Within ML-r2SCAN, ZnAl2SiN4 [I-42m] (at 300 K) is found to have an isotopically pure κph of 79 W m⁻¹ K⁻¹.

Within ML-r2SCAN+rVV10, Cs2Ge2S5 [I41md, #109] (T/K = 300) is found to have an isotopically pure κph of 0.43 W m⁻¹ K⁻¹.

Nb7TaLi8O24 [R3, #146] (T/K = 300) was studied in ML-r2SCAN, where its isotopically pure κph equals 3.8 W m⁻¹ K⁻¹.

Within ML-r2SCAN+U+rVV10, AgNiF6 [R-3] (at 300 K) is found to have an isotopically pure κph of 6.9 W m⁻¹ K⁻¹.

Within ML-r2SCAN+rVV10, InBiS3 [P21/m, #11] is found to have an average lattice thermal conductivity κL at 300 K without isotope scattering (Boltzmann transport equation, r2SCAN) of 1.69 W m⁻¹ K⁻¹.

Within ML-r2SCAN+rVV10, Ni2ZnS3 [Cc] is found to have an average lattice thermal conductivity κL at 300 K without isotope scattering (Boltzmann transport equation, r2SCAN) of 12.2 W m⁻¹ K⁻¹.

Within ML-r2SCAN, Sr23Hf4SnWO35 [P-1] (at 300 K) is found to have an isotopically pure κph of 2.26 W m⁻¹ K⁻¹.

strontium tungstate [C2/c, #15] (T/K = 300) was studied in ML-r2SCAN+rVV10, where its isotopically pure κph equals 3.4 W m⁻¹ K⁻¹.

Within ML-r2SCAN+rVV10, Sc2Ba3S6 [I4/mmm, #139] (T/K = 300) is found to have an isotopically pure κph of 2.15 W m⁻¹ K⁻¹.

Within ML-r2SCAN+rVV10, Sc3AsSe6 [C2/m, #12] (T/K = 300) is found to have an isotopically pure κph of 2.07 W m⁻¹ K⁻¹.

CoRb2TeO4 [Pccm, #49] (T/K = 300) was studied in ML-r2SCAN+U, where its isotopically pure κph equals 1.15 W m⁻¹ K⁻¹.

Within ML-r2SCAN, IrAgLiSrF7 [P21, #4] is found to have an average lattice thermal conductivity κL at 300 K without isotope scattering (Boltzmann transport equation, r2SCAN) of 0.88 W m⁻¹ K⁻¹.

Within ML-r2SCAN+U, VB2O4 [C2/c, #15] (T/K = 300) is found to have an isotopically pure κph of 45 W m⁻¹ K⁻¹.

Within ML-r2SCAN+rVV10, Hf2N2S [Immm] is found to have an average lattice thermal conductivity κL at 300 K without isotope scattering (Boltzmann transport equation, r2SCAN) of 16.3 W m⁻¹ K⁻¹.

Ca4Te3Se [Cmmm] (at 300 K) was studied in ML-r2SCAN+rVV10, where its isotopically pure κph equals 6.8 W m⁻¹ K⁻¹.

Within ML-r2SCAN, AgNa2As [P1, #1] (T/K = 300) is found to have an isotopically pure κph of 1.07 W m⁻¹ K⁻¹.

Within ML-r2SCAN, InCdF5 [C2/c, #15] is found to have an average lattice thermal conductivity κL at 300 K without isotope scattering (Boltzmann transport equation, r2SCAN) of 1.71 W m⁻¹ K⁻¹.

Within ML-r2SCAN, GaCu2LaSr2O7 [Ima2, #46] (T/K = 300) is found to have an isotopically pure κph of 2.85 W m⁻¹ K⁻¹.

SnHgTl2Te4 [I-42m, #121] was studied in ML-r2SCAN+rVV10, where its average lattice thermal conductivity κL at 300 K without isotope scattering (Boltzmann transport equation, r2SCAN) equals 0.35 W m⁻¹ K⁻¹.

ZnIn2SnAs4 [I-42m] (at 300 K) was studied in ML-r2SCAN+rVV10, where its isotopically pure κph equals 17.1 W m⁻¹ K⁻¹.

Ba2KSiO4F [I4/mcm, #140] (T/K = 300) was studied in ML-r2SCAN, where its isotopically pure κph equals 1.85 W m⁻¹ K⁻¹.

Within ML-r2SCAN+rVV10, Zn2BaP2 [P-3m1, #164] is found to have an average lattice thermal conductivity κL at 300 K without isotope scattering (Boltzmann transport equation, r2SCAN) of 6.1 W m⁻¹ K⁻¹.

SnBe3As2Te2 [I-42d, #122] was studied in ML-r2SCAN+rVV10, where its average lattice thermal conductivity κL at 300 K without isotope scattering (Boltzmann transport equation, r2SCAN) equals 31.6 W m⁻¹ K⁻¹.

Within ML-r2SCAN, RhSiTe [Pbca, #61] (T/K = 300) is found to have an isotopically pure κph of 17.2 W m⁻¹ K⁻¹.

Within ML-r2SCAN, Bi2BC2N19 [R3m] (at 300 K) is found to have an isotopically pure κph of 0.95 W m⁻¹ K⁻¹.

BiCaNa2Cs3P17 [P1, #1] (temperature: 300) was studied in ML-r2SCAN, where its average lattice thermal conductivity κL at 300 K without isotope scattering (Boltzmann transport equation, r2SCAN) equals 0.297 W m⁻¹ K⁻¹.

Ag3VTe4 [P-43m] was studied in ML-r2SCAN+rVV10, where its average lattice thermal conductivity κL at 300 K without isotope scattering (Boltzmann transport equation, r2SCAN) equals 1.65 W m⁻¹ K⁻¹.

Within ML-r2SCAN, Al5As3Te3 [Cm, #8] (temperature: 300) is found to have an average lattice thermal conductivity κL at 300 K without isotope scattering (Boltzmann transport equation, r2SCAN) of 11.6 W m⁻¹ K⁻¹.

Within ML-r2SCAN, PbHfO4 [I41md, #109] (T/K = 300) is found to have an isotopically pure κph of 11.1 W m⁻¹ K⁻¹.

Within ML-r2SCAN, SbSiO3 [P-31m, #162] (T/K = 300) is found to have an isotopically pure κph of 16.3 W m⁻¹ K⁻¹.

Within ML-r2SCAN, SrGaH5 [Pnma] (at 300 K) is found to have an isotopically pure κph of 1.54 W m⁻¹ K⁻¹.

BeO [P42/mnm] (temperature: 300) was studied in ML-r2SCAN, where its average lattice thermal conductivity κL at 300 K without isotope scattering (Boltzmann transport equation, r2SCAN) equals 217 W m⁻¹ K⁻¹.